Surrogate-model predictions for known or invented materials (not first-principles results):

Calculations on Rh5Sb3O12 (R3c, No. 161) with ML-DFT (r2SCAN) yield a modulus of rigidity (G) of 61 GPa.

With ML-r2SCAN+rVV10, we obtain for the tetragonal Nb3Si2(100)/orthorhombic iridium monosilicide (011) interface (remark: this method failed a lab check) a work per unit area to separate the interface into two free surfaces of 3.77 J/m².

Calculations on the (110) surface of WFeBi (I4mm, No. 107) with ML-DFT (r2SCAN) yield a vacuum work function of 4.26 eV.

Calculations on Co on Sn's site in Sr2SnS4 (Ama2) with ML-r2SCAN+rVV10 with HSE06 band edges (remark: further charges may be stable) yield a trap level Et − Ev (0/+) of 0.86 eV.

Calculations on the Ge0.90625Sn0.09375/aluminum arsenide heterojunction, strained to InP (001) with ML-HSE06 + SOC (remark: this method failed a lab check) yield a band offset CBM(second layer) − CBM(first layer) of 0.38 eV.

Calculations on MnLiScP2 (C2/m, No. 12) with ML-r2SCAN+rVV10 yield a formation energy per atom of -1.04 eV per atom.

With ML-r2SCAN+rVV10 with HSE06 band edges, we obtain for the monoclinic vanadium pentoxide (001)/tetragonal palladium(II) selenide (100) interface a band offset VBM(film) − VBM(substrate) of -1.98 eV.

Calculations on MgZn3Te4 (I-42m, No. 121) with ML-hybrid DFT (HSE06) yield a high-frequency dielectric constant ε∞ of 6.68.